Learned estimates of DFT results for possibly hypothetical materials (not calculations)

Rb9Cu7HgH18 [Pmmm] was studied in ML-r2SCAN meta-GGA, where its hole effective mass m_p* equals 2.51 m₀. Within ML-r2SCAN meta-GGA, the francium potassium arsenide FrK₂As [R3̄] is found to have a hole effective mass m_p* of 3.4 m₀. RbCdFeRuF₁₀ [P1] was studied in ML-r2SCAN+U, where its hole effective mass m_p* equals 23.3 m₀. AlSb [P42/mnm] was studied in ML-r2SCAN+rVV10, where its hole effective mass m_p* equals 0.50 m₀. SrCaNiWO₆ [Pc] was studied in ML-r2SCAN+U, where its hole effective mass m_p* equals 5.6 m₀. Within ML-r2SCAN+U, Ta2Co2NiMo2O14 [P1] is found to have a hole effective mass m_p* of 9.6 m₀. HfTlAgCl₅F [P1̄] was studied in ML-r2SCAN+rVV10, where its hole effective mass m_p* equals 2.98 m₀. Within ML-r2SCAN meta-GGA, the lithium calcium cobalt nitride LiCa₂CoN₂ [P4₂/mnm] is found to have a hole effective mass m_p* of 7.9 m₀. Within ML-r2SCAN+rVV10, KBa₄Sb₃O [I4/mcm] is found to have a hole effective mass m_p* of 1.05 m₀. Ca₃TeO₆ (calcium orthotellurate) [R3] was studied in ML-r2SCAN meta-GGA, where its hole effective mass m_p* equals 6.2 m₀. Zn₃Te₂SeO₆ [R3] was studied in ML-r2SCAN meta-GGA, where its hole effective mass m_p* equals 4.0 m₀. (C6H8P2)(C6Br2Cl4) [P-1] was studied in ML-r2SCAN+rVV10, where its hole effective mass m_p* equals 5.4 m₀.